Estimates, from a fitted model

compound | ML-estimated bulk modulus [gigapascals]
Rb3Sr2ScO7 = 58
Yb2Te3 (Fddd) = 44
Tb₀.₀₉Pr₀.₉₁ = 30
SmC₂Se₂ (P4/mbm) = 40
EuMnSi₃ = 90
Na₂O₄Re = 40
Hf2CdFe = 120
Ta₂.₂₈Sb₁.₇₂ = 110
Co₄Ru₂Se₉ = 90
PdC₂O₆ = 30
Dy₂Cr₉Ga₃H₂O₂₀ = 190
P₂SO₆ = 21
Rb0.1ErP0.9O4 = 140
BiTePSe₂ = 37
TaC₀.₅₉₄Si₀.₃₉₆ = 260
Na0.9Li0.1NiO2 = 110
FeNaP = 56
NdB2 (P6/mmm) = 140
Ba₈LaTaRu₃O₁₈ = 100
MnAgAs = 69
Tb₀.₁₁Sm₀.₈₉B₆₆ = 200
TmRu4Sn12 = 100
Rb₄Cd₃CoF₁₂ = 61
LiLa(SiO₃)₂ = 100